Machine-learned estimates follow: all values approximate what the named method would give, and none is a calculation or measurement. Some random noise has been added.

We consider Sn(100) deposited over 0.40 ML of C on TiN(001) (rock salt structure) (remark: this method has passed no lab check, and failed one on pairs that react), for which the ML-r2SCAN+rVV10 relaxed film-substrate work of separation is 0.77 J/m².
For a layer of Pd(111) on a substrate of Pt-ended PtCoO2(0001) (delafossite structure) with 4.2 Mg atoms per square nanometre sandwiched between them (remark: not checked against measurements), the relaxed work of adhesion expected from ML-r2SCAN is about 2.84 J/m2.
For the binding energy (cost of moving the two defects far apart, all species neutral) for a single Ag interstitial next to the H interstitial in TiO2 (P42/mnm), the ML-HSE06 value is 0.2 eV.
We report the ML-HSE06 pair binding strength (energy by which the neutral pair lies below its separate neutral constituents) for an extra H atom between lattice sites as a nearest neighbour of substitutional Br on the Si site in silicon as 2.06 eV.
The pair binding energy (neutral charge states, negative if unbound) obtained with ML-HSE06 for wurtzite AlN containing the Cr interstitial and one Sn atom in place of a host Al atom as nearest neighbours is about 0.4 eV.
Next is a substitutional Be atom at the interface of Si(001) with an overlayer of YPd3 (relaxed from COD 1522384) (remark: an idealized interface), where ML-r2SCAN puts the best-site segregation energy at about -1.77 eV.
For a complex of the Bi-on-Si substitution and interstitial Fe at nearest-neighbour separation in silicon (remark: all defects neutral), the ML-HSE06 pair binding energy is about 0.0 eV.
Within the ML-r2SCAN+rVV10 approximation, the film-substrate work of separation (including relaxation, with the impurity remaining on the surface where it is more stable) for tetragonal zirconia-type HfO2(001) coated with Cd(0001), with 0.58 ML of O at the boundary (remark: this method failed a lab check: a work of adhesion's change between two substrates) takes the value about 0.5 J/m2.
The ML-HSE06 number for the binding energy (drop in energy from two distant neutral defects to one neutral pair) of substitutional Be on the Si site adjacent to Ti on the Hf sublattice in hafnon, HfSiO4 is 0.7 eV.
With exchange and correlation described by ML-HSE06, the incremental binding energy (separate cluster and interstitial minus the combined complex, all neutral) for the Cr interstitial attached to the vacancy-dopant cluster NV in germanium is about 4.35 eV.
According to ML-r2SCAN, the relaxed film-substrate work of separation for the Tl(0001)/Si2N2O(110) (sinoite structure) boundary decorated with S at an areal density of 13.9 nm^-2 (remark: not checked against measurements) equals 0.7 J/m2.
With ML-HSE06, the pairwise binding energy for the Cl_P substitutional defect with the Ta_In substitutional defect as its nearest neighbour in InP (remark: all defects neutral) is 0.3 eV.
This section concerns a complex of the Sc-on-Ge substitution and the Zr_i defect at nearest-neighbour separation in SiGe (F-43m), whose pair binding energy (neutral charge states, negative if unbound) in ML-HSE06 is about 1.9 eV.
Estimated binding energy (separated minus paired, all defects neutral) for the first-neighbour pair formed by interstitial Mn and In on the Si sublattice in Si (ML-HSE06): 1.36 eV.
